Estimates for ideal, clean interfaces

* lithium(110)/delafossite-type PdCoO2(01−11): surrogate r2SCAN+rVV10 (remark: this method has passed no lab check, and failed one on pairs that react) work of separation 3.51 J/m²
* trititanium aluminide (10-10)/tin dioxide (101) stack: surrogate r2SCAN+rVV10 (remark: this method failed a lab check: work of separation) work of separation 5.61 J/m²